Machine-learning estimates, not calculations

Fm-3m Ni(111) on Cmce Ga(100) by ML-r²SCAN+rVV10 -> W_sep 3.4 J/m²
Sr2Nb2O7 (010)/NaHF2 (01-12) junction by ML-r²SCAN+rVV10 -> W_sep 0.5 J/m²
Ni3Si (111)/SmRh (110) junction by ML-r²SCAN+rVV10 -> W_sep 3.2 J/m²
C2/m Nb6C5(11-1) on Pm-3m YAg(110) by ML-r²SCAN+rVV10 -> W_sep 3.5 J/m²
Ru (10-11)/NaBiO3 (0001) junction by ML-r²SCAN+rVV10 (remark: this method failed a lab check: work of separation) -> W_sep 3.5 J/m²
Y2BiO2 (101)/ZrSiSe (001) junction by ML-r²SCAN+rVV10 -> W_sep 0.8 J/m²
YCu5 (0001)/Mo2N (001) junction by ML-r²SCAN+rVV10 -> W_sep 3.2 J/m²
BiTi8O7 (010)/SrMg2As2 (0001) junction by ML-r²SCAN+rVV10 (remark: this method failed a lab check: work of separation) -> W_sep 1 J/m²